Formula & Space group & Theory & Bulk over shear modulus \\
\hline
La2Y2Rh3 & I213 & ML-r2SCAN & 3.33 \\
magnesium zirconium cobalt boride MgZr₄Co₂B₄ & P2/m & ML-r2SCAN & 1.46 \\